Surrogate-model predictions

## diamond cubic Si (Fd-3m), Pd on Si's site next to interstitial Cl
ML-estimated HSE results
remark: shallow levels aren't counted
acceptor ionization energy (0/-1): 0.98 eV

## HfZrO4 (HZO) (Pc, #7), Fe–vacancy complex (Fe_i–V_Zr), ordered alloy
estimated HSE results
remark: shallow levels aren't counted
acceptor ionization energy (0/-1): 1.7 eV

## monoclinic gallium oxide, Si–P complex (Si_Ga–P_Ga)
ML-predicted HSE results
remark: shallow levels aren't counted
transition level ε(+3/+1) measured from the VBM: 3.35 eV

## wurtzite gallium nitride (P63mc, #186), F_i diffusion, charge state +1
surrogate r²SCAN results
migration barrier: 1.87 eV

## 2H-aluminum nitride, vacancy–Na complex (V_Al–Na_Al)
ML-estimated HSE results
remark: shallow levels aren't counted
transition level ε(-2/-3) measured from the VBM: 2.96 eV

## sapphire (alumina), Sn–N complex (Sn_Al–N_O)
estimated HSE results
binding energy (Fermi level at the valence band maximum, positive if bound): -1.3 eV

## α-quartz silica (P3221, #154), vacancy–As complex (V_O–As_O)
ML-HSE results
remark: shallow levels aren't counted
transition level ε(+1/0) measured from the VBM: 3.89 eV

## C (carbon) (Fd-3m, #227), Na–Si complex (Na_i–Si_C)
surrogate HSE results
binding energy (Fermi level at the conduction band minimum, positive if bound): -0.18 eV

## 4H-silicon carbide (P63mc, #186), As_i diffusion, charge state +1
surrogate HSE results
migration barrier: 2.48 eV

## h-boron nitride, Ti–N complex (Ti_B–N_B)
estimated HSE results
binding energy (N_B⁰ + Ti_B⁰ ⇌ (N_B–Ti_B)⁰, positive if bound): 1.22 eV

## cubic Sc2O3 (Ia-3), C on O's site next to interstitial O
ML-predicted HSE results
remark: shallow levels aren't counted
transition level ε(+4/+2) measured down from the CBM: 3.32 eV

## molybdenite (molybdenum disulfide) (P63/mmc, #194), N–C complex (N_i–C_S)
ML-estimated HSE results
binding energy (C_S⁻¹ + N_i⁰ ⇌ (C_S–N_i)⁻¹, positive if bound): 2.18 eV

## InGaZnO4 (P2/m), Fe on Ga's site next to a vacancy of Ga, an ordered alloy
estimated HSE results
remark: shallow levels aren't counted
transition level ε(0/-2) measured from the VBM: 1.63 eV

## alpha-germanium, Fe–N complex (Fe_i–N_Ge)
ML-estimated HSE results
binding energy (neutral defects, positive if bound): 1.5 eV

## zinc-blende gallium arsenide, Cr–Zn complex (Cr_i–Zn_Ga)
ML-HSE results
remark: shallow levels aren't counted
transition level ε(+1/0) measured from the VBM: 0.49 eV

## monoclinic ZrO2 (P21/c), Cl on O's site next to interstitial K
ML-HSE results
remark: shallow levels aren't counted
transition level ε(+1/0) measured from the VBM: 4.76 eV

## α-quartz germanium dioxide (P3121, #152), P_i diffusion, charge state +3
estimated HSE results
migration barrier: 1.71 eV

## zinc-blende GaSb (F-43m), Zn on Ga's site next to interstitial Na
estimated HSE results
binding energy (neutral defects, positive if bound): 1.08 eV

## tetragonal strontium titanate (I4/mcm, #140), Fe–Na complex (Fe_i–Na_Sr)
ML-HSE results
binding energy (Na_Sr⁻¹ + Fe_i⁺² ⇌ (Na_Sr–Fe_i)⁺¹, positive if bound): 0.29 eV

## rhombohedral lithium tantalate (R3c, #161), Br_i diffusion, charge state +1
ML-HSE results
migration barrier: 1.05 eV

## wurtzite ZnO (P63mc), interstitial Cr next to interstitial H
ML-estimated HSE results
remark: shallow levels aren't counted
transition level ε(+3/+2) measured from the VBM: 0.99 eV

## ferroelectric orthorhombic hafnium oxide, Fe–Be complex (Fe_i–Be_i)
surrogate HSE results
remark: shallow levels aren't counted
transition level ε(+6/+5) measured from the VBM: 0.81 eV

## zinc-blende indium phosphide (F-43m, #216), Y–Nb complex (Y_In–Nb_In)
ML-HSE results
binding energy (Nb_In⁺² + Y_In⁰ ⇌ (Nb_In–Y_In)⁺², positive if bound): 0.04 eV

## fcc platinum (Fm-3m, #225), V_Pt-mediated S_Pt diffusion
ML-r²SCAN results
migration barrier: 0.68 eV

## CuAu-I ordered InGaAs2 (P-4m2), S on As's site next to W on In's site, an ordered alloy
surrogate HSE results
remark: shallow levels aren't counted
transition level ε(+2/0) measured from the VBM: 0.53 eV

## MgO (magnesium oxide) (Fm-3m, #225), H–Sc complex (H_i–Sc_Mg)
ML-HSE results
binding energy (Sc_Mg⁺¹ + H_i⁺¹ ⇌ (Sc_Mg–H_i)⁺², positive if bound): -0.45 eV

## zinc-blende SiGe (F-43m), Mg on Ge's site next to Sb on Si's site, an ordered alloy
surrogate HSE results
remark: shallow levels aren't counted
transition level ε(+1/-1) measured down from the CBM: 1.05 eV

## anatase (titanium dioxide), H–C complex (H_i–C_i)
ML-HSE results
binding energy (neutral defects, positive if bound): 0.73 eV

## zinc-blende ZnS (F-43m), vacancy of S next to interstitial Cu
estimated HSE results
binding energy (V_S⁰ + Cu_i⁻¹ ⇌ (V_S–Cu_i)⁻¹, positive if bound): 1.85 eV

## alpha-tin monoxide (P4/nmm, #129), H–Fe complex (H_i–Fe_Sn)
ML-HSE results
binding energy (Fermi level in the middle of the gap, positive if bound): 0.24 eV

## In2O3 (Ia-3), W migration by the interstitial mechanism, bixbyite, charge +1
ML-r²SCAN results
migration barrier: 1.62 eV

## ZrSiO4 (zirconium silicate) (I41/amd, #141), vacancy–Ga complex (V_Si–Ga_Si)
ML-predicted HSE results
remark: shallow levels aren't counted
transition level ε(-2/-5) measured from the VBM: 3.27 eV